According to ML-r2SCAN+U, Ag2MnWO6 in R3, No. 146 has an estimated bandgap energy of 1.3 eV.
According to ML-r2SCAN, amorphous W0.84Hf0.16OxNy (N/(N+O) = 0.39) (remark: a learned potential made the glass) has a dielectric constant κ (static) of 17.
At the ML-r2SCAN level, La3Ta7Ti3Nb3Ni6 in Imm2, No. 44 shows an estimated bandgap energy of 0.0 eV.
At the ML-r2SCAN+rVV10 level, amorphous Al65Y24Ge11 oxide (remark: a learned potential made the glass) shows a per-atom formation energy of -3.2 eV per atom.
At the ML-r2SCAN+rVV10 with HSE06 band edges level, CuZn(110) on TiO2(101) (rutile structure) shows a Schottky barrier Φn of 0.4 eV.
According to ML-r2SCAN+rVV10, bilayer TaAlTe3 (remark: this method failed a lab check) has a work of separation W_sep of 0.29 J m-2.
At the ML-r2SCAN+rVV10 with HSE06 band edges level, the Pd(001)–KCl(110) interface shows a Schottky barrier Φn of 2.8 eV.
At the ML-r2SCAN+D3 level, amorphous Ge28Ga10Se62 (remark: a learned potential made the glass) shows an estimated bandgap without tail states of 1.7 eV.
At the ML-r2SCAN+rVV10 level, amorphous Ta0.89Bi0.11O2.39 (remark: a learned potential made the glass) shows a Young's modulus of 87 GPa.
At the ML-r2SCAN level, SrSc2(SeO3)4 in P-1 shows an electron band mass of 4 m_e.
According to an ML model of the study of adsorption in HSE06+D4 (starting from r2SCAN's structures), the (131) surface of Pt5Ga2Ge in Cmmm has a HSE06-D4 adsorption energy of OH of -0.1 eV.
At the ML-r2SCAN level, Tl in Al at 400 K shows a free energy change per solute atom on segregation from the bulk to grain boundaries of -0.8 eV.
According to ML-r2SCAN+rVV10 with HSE06 band edges, the rhombohedral Al2O3(0001)/GaP(110) interface has a valence band lineup (film measured from the substrate) of -2.6 eV.
At the ML-r2SCAN with HSE06 band edges level, a N dopant on an O site in Y2O2Te in I4/mmm, No. 139 (defect formation energy minimized over growth conditions) (remark: further charges may be stable) shows a defect formation energy E^f for a mid-gap Fermi level of 0.1 eV.
At the ML-r2SCAN level, a neutral vanadium vacancy in Ge6V2Ag in Immm, No. 71 (V-rich conditions) shows an E_form of 1.8 eV.
At the ML-BEEF-vdW, on RPBE's structures level, a (2 1 0)-oriented surface of V4WMn in P2/m, No. 10 shows a CO adsorption energy (BEEF-vdW) of -2.4 eV.